Estimates, from a fitted model

# ML-estimated fundamental band gap [eV]; ML-estimated Debye temperature [K]; ML-estimated bulk modulus K [GPa]; ML-estimated dielectric constant ε_∞; ML-estimated isotropic shear modulus [gigapascals]
Cu0.78In0.9Ga0.1Se2, 1.12 214 49.4 7.8 21
PbCuPSe3, 1.44 179 36.7 10 16
Cs3Sb1.8Bi0.2Cl9, 2.87 150 13.7 3.6 7.4
NaIn0.68Fe0.32O2, 2.63 442 113 3.8 55
BaCa0.8Sr0.2V2O7, 3.08 352 56 3.5 29
Cs0.88Rb0.12SnI3, 1.31 116 14.0 6.6 7.3
CsLaCoS3, 1.68 201 28.9 4.8 15
Lu2Mn6Tl2Ge3Se16, 1.60 194 40.0 7.6 20
Dy2CBr2, 0.69 213 38.1 7.0 21
KBi5Se6S2, 0.60 166 36.6 15 17
CaNa2SiS4, 4.21 321 36.4 4.1 18
B0.07Ga0.93As, 1.39 350 79 11 49
C4Cl19Cs19Cd7N4S19, 3.36 137 15.6 3.2 6.9
K2TaAgSe4, 2.26 135 16.2 4.6 7.1
Sb8Se11Br2, 1.27 168 27.1 13 14
C2/c SrSnGeO5, 4.23 413 107 3.4 49
ordered AgAl0.5Ga0.5Se2, 2.20 205 55 6.3 18
SiGaTe3, 1.04 184 32.9 11 16
CdHg6Ge3Se13, 1.25 167 38.7 9 17
Mn0.01Zn0.99S, 3.67 339 78 5.2 32
RbGeRh3O7, 1.91 359 107 5.2 46
Ag4Hg3S5, 1.66 142 39.8 7.7 14
Ga3Al3CdSiSb8, 0.99 261 58 13 29
I4/m Sr2CPtO6, 2.41 326 96 4.1 37
Ca10C16(B2O17)3, 6.98 517 72 2.6 35
Cs0.99K0.01HgSbSe3, 1.72 121 17.8 6.8 9
I41/a NaB3P2Se10, 2.53 182 19.1 5.6 10
Ca2ScFe3O8, 1.93 559 155 4.9 75
LiZn2V3N8, 1.42 530 132 8 68
LiCrSe2, 0.94 286 52 9 33
GeS0.17Te0.83, 0.65 213 37.0 34 19
P2/c Ge25.94Ga0.06H16S2, 1.70 233 26.1 9 14